Estimates, from a fitted model

Columns: ML-estimated elastic stiffness c_11 [GPa]; ML-estimated enthalpy of formation [eV/atom]; ML-estimated thermal conductivity [W/(cm K)]; ML-estimated incompressibility [GPa]; ML-estimated melting temperature [K]
Cs2SmAgBr6 (Fm-3m) | 40 -1.89 0.00344 21.5 940
Mo0.9O0.1N0.98 | 509 -0.59 0.153 320 2000
Mo3Sb5.92Te1.08 | 180 -0.16 0.0378 112 1500
Ce3Si4B10W29 | 440 -0.26 0.165 273 2600
Fe2.925Sr0.0008Ca0.0802Mg0.069Al1.9Si3O12 (Ia-3d) | 300 -2.75 0.0441 177 1700
EuSF | 150 -3.07 0.0262 91 1700
Cu0.9977Mg0.0023 | 170 -0.01 4.06 138 1400
Ta3Sb7 (Im-3m) | 200 -0.20 0.136 109 1600
HoPt2B2C | 320 -0.63 0.148 221 2200
Pd0.9Mn0.1 (Im-3m) | 220 -0.15 0.440 176 1700
Ag3BSe3 (R3m) | 50 -0.13 0.00373 33.5 840
La0.92Zr0.08B6.09 | 460 -0.53 0.83 175 3000
Mn3Bi2(SiO4)3 | 150 -2.36 0.0182 88 1400
Tb2Ti2S7 | 130 -1.86 0.0096 88 1500
MnFe3 | 190 0.01 0.262 141 1700
CrCd4O7 | 130 -1.48 0.0257 99 1300
Mo3Sb6.3Te0.7 | 180 -0.14 0.0366 113 1500
MgCd2InAsO3 | 150 -1.46 0.0313 91 1600
Sn0.35Mg0.65 | 80 -0.25 0.064 40.9 1000
YbTl0.75Pt2.25 (Pm-3m) | 200 -0.76 0.177 151 1700
ErCo4Al | 190 -0.35 0.168 140 1600
Hg2SbCl9 | 21 -0.82 0.0054 12.7 430
GaNO4 | 54 -0.95 0.0276 27.6 700
Ge0.93Sn0.07 | 120 -0.01 0.096 71 900
Mo0.3O0.7 | 160 -1.95 0.073 82 1300
Si0.25Sn0.75 | 80 0.02 0.097 55 660
P2Ni15 | 290 -0.22 0.327 205 1500
WSO4 | 100 -1.67 0.0346 32.5 800
Mn2Ge | 150 -0.18 0.070 82 1200
Tb2Cl21Au5 | 26 -0.97 0.0091 13.7 490
SO (Fm-3m) | 22 -0.74 0.050 10.1 310
Tb2SeTiO7 | 210 -3.00 0.0168 117 1700